Within ML-r2SCAN+rVV10 with HSE06 band edges, a MgMoO₄(110) [C2/m]/KMgF₃(100) [Pm-3m] heterostructure, coincidence cell 2 is found to have a valence band offset ΔEv (positive if lower in the substrate) of 1.95 eV.

Within ML-r2SCAN+rVV10 with HSE06 band edges, a Ba₂Bi₂O₅(100) [P2₁/c]/Si₃N₄(10-10) [P31c] heterostructure, coincidence cell 2 is found to have a valence band offset ΔEv (positive if lower in the substrate) of -0.06 eV.